Machine-learning estimates for possibly hypothetical materials (not simulated directly):

According to ML-r²SCAN+rVV10, the (102) surface of AlCdInSnSb4 (space group I-42m) (from the bulk band edges) has an ionization potential of 4.73 eV.
According to ML-r²SCAN+rVV10, the (001) Li₂Ir(OH)₆ surface (space group P-1, no. 2) (from the bulk band edges) has an ionization potential of 3.54 eV.
At the ML-HSE06 hybrid DFT level, the (10-11) surface of Li2ZrF6 (space group P-31m) (from the bulk band edges) shows an ionization potential of 11.66 eV.
According to ML-r²SCAN+rVV10, a (010) slab of Ag₃MnF₇ (silver manganese fluoride) (space group Cm, no. 8) (from the bulk band edges) has an ionization potential of 6.72 eV.
According to ML-r2SCAN meta-GGA, the (101) B₂ScN₅ surface (space group Pnma, no. 62) (from the bulk band edges) has an ionization potential of 5.72 eV.
At the ML-HSE06 hybrid DFT level, the (11-1) NaAsTe₂ surface (space group C2/c, no. 15) (from the bulk band edges) shows an ionization potential of 4.98 eV.
According to ML-HSE06 hybrid DFT, a (110) slab of LiCeF₄ (lithium cerium fluoride) (space group I4₁/a, no. 88) (from the bulk band edges) has an ionization potential of 6.69 eV.
According to ML-r2SCAN meta-GGA, the (001) Cu₂Te₂O₅Br₂ surface (space group P-4, no. 81) (from the bulk band edges) has an ionization potential of 6.66 eV.
At the ML-HSE06 hybrid DFT level, a (02-21) slab of BiIrO₃ (bismuth iridium oxide) (space group R-3, no. 148) (from the bulk band edges) shows an ionization potential of 4.80 eV.
According to ML-HSE06 hybrid DFT, the (010) surface of Pt2Te3O11 (space group Pmn21) (from the bulk band edges) has an ionization potential of 8.28 eV.
At the ML-r2SCAN meta-GGA level, the (110) Sr₂TiSiO₆ surface (space group C2, no. 5) (from the bulk band edges) shows an ionization potential of 5.67 eV.
At the ML-r²SCAN+rVV10 level, the (010) ordered Ba₂Ge₀.₅Si₀.₅S₄ surface (space group Pmc2₁, no. 26) (from the bulk band edges) shows an ionization potential of 4.65 eV.